Compound	Symmetry	System	Theory	Remark	Result
rutile-structured ZnF2 (110) covered by Sb (0001)	-	-	ML-r2SCAN+rVV10 with HSE06 band edges	-	electron barrier 0.85 eV
Ga0.3125In0.6875As–Si heterointerface (substrate: Si0.75Ge0.25(001))	-	-	ML-HSE06 + spin-orbit coupling	this method failed a lab check	electron barrier from the first layer into the second 0.02 eV
amorphous As37P14Se49	-	-	ML-r2SCAN+rVV10	a learned potential made the glass	Young's modulus 16.9 GPa
NiSn2O5	P21/m, monoclinic	-	ML-r2SCAN+U and HSE06	-	electronic permittivity 3.97
TaMoTe4	Immm, orthorhombic	-	ML-r2SCAN	-	estimated band gap 0.00 eV
AgIn3	Pm-3m, cubic	-	ML-HSE06	-	estimated band gap 0.00 eV
SrNiSn7O16	P1, triclinic	-	ML-PBE0	-	electronic permittivity 3.69
FeGe2	Cmce, orthorhombic	(010) facet	an ML model of the study of adsorption in HSE06+D4 (starting from r2SCAN+rVV10's structures)	-	adsorption energy of CO by HSE06+D4 -1.15 eV
GaP0.0625As0.9375–In0.1875Ga0.8125As0.5625P0.4375 heterointerface (substrate: GaAs(001))	-	-	ML-HSE06 + spin-orbit coupling	this method failed a lab check	electron barrier from the first layer into the second 0.03 eV
orthorhombic LaRhO3 (100)/tetragonal CoF2 (100) heterojunction	-	-	ML-r2SCAN+rVV10 with HSE06 band edges	-	valence offset (film less substrate) 1.07 eV
TlBa2BiO6	C2/m, monoclinic	N atom occupying an O lattice site	ML-HSE06	further charges may be stable	transition level above valence band (+1/0) 0.90 eV
Cs3Tm3Ge2TeS7	P-421m	at 300 K	ML-r2SCAN+rVV10	-	isotopically pure lattice thermal conductivity 1.28 W/(m K)
amorphous ZrO2/Cr3Tc interface	-	-	ML-r2SCAN	a learned potential made the glass; this method failed a lab check	effective work function 4.13 eV
Hf	P63/mmc, hexagonal	dilute Ag solute	ML-r2SCAN	-	heat of solution from its element 0.45 eV
Sc2RuN3	C2/c, monoclinic	(010) facet	ML-r2SCAN+rVV10	-	work function 3.39 eV
amorphous SrMgO2 deposited on GaN	-	-	ML-r2SCAN with hybrid band edges	a learned potential made the glass; this method failed a lab check	electron barrier 1.17 eV
amorphous Hf0.6Si0.4O1.71N0.19 deposited on GaN	-	-	ML-r2SCAN with hybrid band edges	a learned potential made the glass; this method failed a lab check	electron barrier 2.43 eV
amorphous Si0.5Hf0.46Al0.04O1.98	-	-	ML-r2SCAN+rVV10	a learned potential made the glass	formation energy -3.27 eV/atom
Ti	P6/mmm	dilute Mg solute	ML-r2SCAN	-	heat of solution from its element 0.72 eV
In0.125Al0.875P/AlP0.8125Sb0.1875 on Ge(110)	-	-	ML-HSE06 + spin-orbit coupling	this method failed a lab check	hole barrier from the first layer into the second -0.45 eV
Sr3Ca4Au4	Immm, orthorhombic	-	ML-r2SCAN	-	bulk modulus 35.2 GPa
Ti7Al2Bi	Cmmm, orthorhombic	-	ML-r2SCAN	-	plasma frequency 1.82 eV
KNi3(PO4)(P2O7)	P21/c	-	ML-r2SCAN+U	-	shear modulus 50 GPa
SrBi2Pa2O9	Cmc21	(100) surface, from the bulk band edges	ML-r2SCAN+rVV10	-	ionization energy 7.19 eV